Calculated results with some random noise added

Task: estimate the approximate HSE06 result for an empty Ge lattice site immediately neighbouring B on the Ge sublattice in germanium.
Answer: association energy for B_Ge(-1) + v_Ge(0) + h⁺ → B_Ge–v_Ge(0) 0.24 eV

Q: What does approximate HSE06 give for the Hf_In-F_i pair in crystalline InGaZnO4, with Ga and Zn ordered in rows (remark: Hf_In–F_i can rearrange into a lower defect; F_i can rearrange into a lower defect)?
A: The binding energy (positive if they attract) (between neutral defects) is 2.21 eV.

Q: What does approximate HSE06 give for a complex of Zr at an Al site and a N atom at an interstitial site in wurtzite AlN?
A: The binding energy (positive if they attract) (Zr_Al(+1) + N_i(+1) → Zr_Al–N_i(+2)) is -0.68 eV.

Task: estimate the approximate HSE06 result for a complex of Pt at a Si site and a Si vacancy in diamond cubic Si in Fd-3m.
Answer: neutral binding energy 2.93 eV

Q: What does approximate HSE06 give for In in place of one Hf atom next to Si on the Hf site in monoclinic HfO2 in P21/c (remark: the host may rearrange around In_Hf–Si_Hf(+2); the host may rearrange around In_Hf(+1))?
A: The binding energy for In_Hf(+1) + Si_Hf(+1) → In_Hf–Si_Hf(+2) is 0.43 eV.

Q: What does approximate HSE06 give for Ge occupying one In site immediately neighbouring Ti occupying one In site in bixbyite In2O3?
A: The binding energy (positive if they attract) (Ge_In(+1) + Ti_In(+1) → Ge_In–Ti_In(+2)) is -0.45 eV.

Task: estimate the approximate HSE06 result for the Nb_Sn-Sb_Sn complex in rutile SnO2.
Answer: binding energy when E_F lies at mid-gap -0.15 eV

Task: estimate the approximate HSE06 result for C replacing an Al atom paired with interstitial O in α-Al2O3.
Answer: fixed-charge binding energy for C_Al(+1) + O_i(+1) → C_Al–O_i(+2) 1.24 eV

Q: What does approximate HSE06 give for N on the O site paired with Y replacing a Hf atom in HfZrO4 in Pc (an ordered alloy)?
A: The binding energy of the neutral pair is 1.77 eV.

Q: What does approximate HSE06 give for F on the C sublattice immediately neighbouring the As-on-Si substitution in 4H-SiC in P63mc?
A: The association energy for As_Si(+1) + F_C(-1) → As_Si–F_C(0) is 2.31 eV.

Q: What does approximate HSE06 give for substitutional Ge on the Zr sublattice next to N substituting for O in monoclinic ZrO2 (remark: Ge_Zr–N_O(+5) has rearranged away from the named sites)?
A: The charge-conserving binding energy for Ge_Zr(0) + N_O(+5) → Ge_Zr–N_O(+5) is 2.09 eV.

Q: What does approximate HSE06 give for the Ge_Ga-O_N complex in wurtzite GaN?
A: The neutral-state association energy is 0.31 eV.